Within ML-DFT (r2SCAN), BaPtCu$_{3}$ (space group Cmcm) is found to have a minimum plasma frequency of 2.64 eV.
Within ML-DFT (r2SCAN), ScMgTi$_{2}$N (space group P4/mmm) is found to have a minimum plasma frequency of 2.21 eV.
Within ML-DFT (r2SCAN), ZrMnAu4 (space group P2/m) is found to have a minimum plasma frequency of 3.67 eV.
Within ML-r2SCAN+rVV10, WTe3 (space group P21/m) is found to have a minimum plasma frequency of 0.79 eV.
BaCu (space group P6$_{3}$/mmc) was studied in ML-r2SCAN+rVV10, where its minimum plasma frequency equals 2.51 eV.
Within ML-DFT (r2SCAN), NdInVN3 (space group C2/m) is found to have a minimum plasma frequency of 0.72 eV.
Y$_{3}$Zr$_{2}$TiN$_{6}$ (space group C2/m) was studied in ML-DFT (r2SCAN), where its minimum plasma frequency equals 4.84 eV.
Within ML-DFT (r2SCAN), TiNiIn$_{5}$ (space group P4/mmm) is found to have a minimum plasma frequency of 3.03 eV.